Estimates, from a fitted model

# ML-estimated Debye temperature θ_D [kelvin]; ML-estimated thermal conductivity k [W/(m K)]
SrPrZnVO6 | 405 1.9
Co3DyCa2Sr2O8 | 411 2.0
VBi3 | 129 5.5
BeK3BrF8 | 239 0.78
BiScSeSO | 229 1.3
Co2NaP2 | 368 21
NiBiSO | 229 4.0
Mn2DyGe2 | 335 4.5
Y3GaCo12Bi4 | 276 4.6
Cs0.9Na0.1O1.87 | 146 0.77
Ba2C5O6 | 260 2.8
Mg2SrP2O8 | 499 1.9
PrB2Ir2C | 345 18
Ni2V3B2N3 | 621 17
Nb6LuGe6 | 433 8
GaPd3 | 304 39
CrYbGe3 | 265 3.3
NiPdTi4 | 379 16
MnTi2C | 535 20
Rh2Mg2Ba | 224 20
Pb1.7Bi0.3Pd | 155 14
DyNbSn | 233 9
In7PPt2 | 201 15
H2I7N2Cl3 | 110 1.0
V3CsS2O12 | 363 2.2
Os2YGe20 | 326 7.1
V0.87Nb0.13 | 353 23
SnSe0.04S1.96 | 228 3.8
CuAlRbTe3 | 165 1.8
L21 VGeRu2 | 436 11
Ga41Cu8 | 308 48
VCoO4 | 515 5.8